Neural-network predictions for real and hypothetical materials (not calculations)

LiFeNbO4 in Pnma by ML-r²SCAN+U → maximum longitudinal phonon frequency at the Gamma point 844 cm-1
Ir8O21 (iridium oxide) in C2, monoclinic by ML-r²SCAN+U → energy gain of the FM state over the most stable alternative spin configuration -5 meV per magnetic atom
Al2CrS4 (aluminum chromium sulfide) in I-4, tetragonal by ML-r2SCAN → index of refraction 2.25
Nb(110) on B-ended TaB2(0001) (aluminium diboride structure) by ML-r²SCAN+rVV10 (remark: this method failed a lab check) → min(W_sep, 2γ_metal) 5.1 J/m2
Mn3AlC (manganese aluminum carbide) in Pm-3m, cubic by ML-r2SCAN → elastic modulus c12 52 GPa
HoPd2Ge2 in I4/mmm by ML-r2SCAN → vibrational Helmholtz energy A_vib at 50 K 23.7 meV atom⁻¹
CsRbHfCl6 (cesium rubidium hafnium chloride) in P1, triclinic by ML-r²SCAN+rVV10 → SOC-corrected cohesive energy 4.07 eV/atom
intermetallic GdTi2 in Cmce, orthorhombic by ML-r²SCAN+rVV10 → maximum on-site magnetic moment 7.3 μ_B